Estimates, from a fitted model

# ML-estimated elastic constant C44 [GPa]; ML-estimated formation enthalpy [eV per atom]; ML-estimated Debye temperature [K]; ML-estimated volume per atom [Å³]; ML-estimated shear modulus [GPa]
Ba2.99Mg0.01Co1.96Al0.04Si3O12 = 41.4, -2.9, 423, 14.30, 44.0
KRbPbBr₄ = 6.0, -1.5, 122, 37.6, 6.4
Sn₂F₃ = 10.9, -2.1, 183, 18.92, 10.3
Mo3Sb0.46Te6.54 = 23.7, -0.29, 194, 25.8, 26.2
Al₀.₂Pt₀.₈ = 95, -0.58, 266, 14.67, 80
ScSi₃ (space group I4/mmm, tetragonal) = 71, -0.39, 581, 15.86, 69
Al0.8Co6.27Rh0.05W0.88 = 160, -0.10, 456, 11.59, 101
Mn₁.₉Ru₀.₁B = 164, -0.33, 639, 9.54, 136
HoGaSb₂ = 29.8, -0.69, 233, 25.3, 31.4
Tl₃SbSe₃ = 8.5, -0.35, 107, 29.5, 6.4
BaY₄Cu₄O₁₁ = 58, -2.6, 449, 12.81, 65
HfPd₂ (space group Fd-3m, cubic) = 70, -0.80, 230, 16.55, 46.8
SmTlZnF6 = 26.0, -3.2, 258, 15.13, 24.6
Sm₂MgO₄ = 84, -3.6, 458, 13.09, 80
DyFe₄In₈ (space group I4/mmm, tetragonal) = 37.2, -0.14, 264, 19.41, 43.3